# Learned estimates of DFT results for materials that may not exist (not calculations)

## a-Sr0.85Mg0.1Zr0.05O1.05
ML-r²SCAN+rVV10 results
remark: a learned potential made the glass
tensile modulus: 57 GPa

## amorphous Ti43Co32Zr25 oxide
ML-r²SCAN+rVV10 results
remark: a learned potential made the glass
tensile modulus: 122 GPa

## a-B0.33Y0.26Al0.25Si0.16O1.58
ML-r²SCAN+rVV10 results
remark: a learned potential made the glass
tensile modulus: 88 GPa

## Co0.65W0.18Fe0.17 amorphous alloy
ML-r2SCAN results
remark: a learned potential made the glass; the modulus is about 15% above a fully relaxed glass's
tensile modulus: 179 GPa

## amorphous Mo61B20P19 oxide
ML-r²SCAN+rVV10 results
remark: a learned potential made the glass
tensile modulus: 41.6 GPa

## amorphous aluminum lanthanum oxynitride (Al0.84La0.16O0.689N0.541)
ML-r²SCAN+rVV10 results
remark: a learned potential made the glass
tensile modulus: 155 GPa

## a-Ge0.33Se0.33Ta0.19Zr0.15
ML-r²SCAN+rVV10 results
remark: a learned potential made the glass
tensile modulus: 69 GPa

## amorphous Ga48Sn39Zn13 oxide
ML-r²SCAN+rVV10 results
remark: a learned potential made the glass
tensile modulus: 124 GPa